A fitted model's guesses for materials that may not exist (not calculations).

## Ga1 O8 Sb1 Sr4 (Cmmm), neutral Ga monovacancy (VGa), Ga-rich chemical potentials
ML-DFT-r2SCAN results
ΔEf: 8.92 eV

## Ge1 Li1 Pa1 S4 (P2_1), neutral S monovacancy (VS), S-rich chemical potentials
ML-DFT-r2SCAN results
ΔEf: 2.06 eV

## Pt2 Si1 Y2 (P4_2/nmc), neutral Pt monovacancy (VPt), Pt-rich chemical potentials
ML-DFT-r2SCAN results
ΔEf: 2.48 eV

## Ca11In3Al4 (Fm-3m), neutral In vacancy, In-rich
ML-DFT-r2SCAN results
ΔEf: 1.72 eV

## B2 Cr1 Zr1 (Amm2), neutral Zr monovacancy (VZr), Zr-rich chemical potentials
ML-DFT-r2SCAN results
ΔEf: 4.76 eV

## F1 Sb1 Sr1 Zn1 (P4/nmm), neutral Sr monovacancy (VSr), Sr-rich chemical potentials
ML-DFT-r2SCAN results
ΔEf: 4.42 eV

## Zn3Fe2Re6B (P-6m2), neutral Fe vacancy, Fe-rich
ML-DFT-r2SCAN results
ΔEf: 1.53 eV

## Ba2 Ge1 S1 (P2_1/c), neutral S monovacancy (VS), S-rich chemical potentials
ML-DFT-r2SCAN results
ΔEf: 5.02 eV